Surrogate-model predictions

## TbMg(100) (Pm-3m)/NiSb2(010) (Pnnm)
ML-predicted r2SCAN+rVV10 results
interfacial work of separation: 2.76 J m⁻²

## SiC(100) (F-43m)/SrAgP(10-14) (P6_3/mmc)
ML-predicted r2SCAN+rVV10 results
interfacial work of separation: 2.91 J m⁻²

## MgAu(110) (Pm-3m)/Ti2GaN(0001) (P6_3/mmc)
ML-predicted r2SCAN+rVV10 results
interfacial work of separation: 3.44 J m⁻²

## Ru(0001) (P6_3/mmc)/NaBiO3(0001) (R-3)
ML-predicted r2SCAN+rVV10 results
remark: this method failed a lab check: work of separation
interfacial work of separation: 3.66 J m⁻²

## Nb(100) (Im-3m)/TmTl(110) (Pm-3m)
ML-predicted r2SCAN+rVV10 results
interfacial work of separation: 2.71 J m⁻²

## ScVO4(100) (I4_1/amd)/GeTe(110) (Fm-3m)
ML-predicted r2SCAN+rVV10 results
interfacial work of separation: 0.47 J m⁻²

## Fd-3m PrPt2(111) on Fm-3m PbTe(100)
ML-predicted r2SCAN+rVV10 results
remark: this method failed a lab check: work of separation
interfacial work of separation: 1.76 J m⁻²

## Na2Te(111) (Fm-3m)/SnF3(100) (Fm-3m)
ML-predicted r2SCAN+rVV10 results
interfacial work of separation: 0.46 J m⁻²